Estimates, from a fitted model

For each compound: ML-estimated bulk modulus [GPa]; ML-estimated thermal conductivity [W m⁻¹ K⁻¹]; ML-estimated volume per atom [Å³]; ML-estimated formation enthalpy per atom [eV/atom]; ML-estimated Hill shear modulus [gigapascals]
Sm3V8Ni3O23 | 127 2.2 11.61 -2.65 57
Sr3TiNiO6 | 126 1.7 13.20 -2.92 67
Al0.55Ga0.45PO4 | 33.1 3.3 13.07 -2.76 29
LaFe5 | 93 13 15.59 0.00 44
Sr2FeLi2(SO)2 | 66 2.4 16.06 -2.15 40
AlPW | 194 14 14.37 -0.46 110
As5Ru12 | 236 4.8 14.13 -0.16 80
Ba0.42Ni4Sb6.29Sn5.71 | 86 21 22.8 -0.28 46
PC | 109 100 11.51 0.12 100
Hf2FeH2N4 | 148 4.8 10.18 -1.02 79
Ca2YTaO6 | 150 2.9 13.06 -3.52 80
Al4GeC4 | 167 11 11.73 -0.15 110
OsC4O4F | 13.3 4.0 16.52 -0.84 8
Sc0.2Sn0.8F3.5 | 35.2 2.8 13.91 -2.83 28
Sn(WO4)2 | 71 4.5 17.04 -2.11 30
Ca2GaGeN | 65 2.6 20.2 -0.78 41